Estimates from a network trained on simulations for materials that may not exist

AcHf<sub>3</sub>MnB<sub>8</sub>Rh<sub>3</sub> [P31m, No. 157] | ML-DFT-PBEsol | largest atom-resolved magnetic moment: 1.67 μB
Si<sub>34</sub>H<sub>30</sub>N<sub>4</sub>O<sub>12</sub> [P-1, No. 2] | ML-r2SCAN+rVV10 | valence-band separation E<sub>v1</sub> − E<sub>v2</sub>: 0.270 eV
CaLu<sub>2</sub>ZrO<sub>6</sub> [R-3, No. 148] | ML-DFT-r2SCAN | density-of-states mass of conduction electrons: 1.92 mₑ
In0.5625Ga0.4375As/AlAs on MgS0.5625Se0.4375(001) | ML-HSE06 + spin-orbit coupling | estimated energy gap of In<sub>0.5625</sub>Ga<sub>0.4375</sub>As: 0.65 eV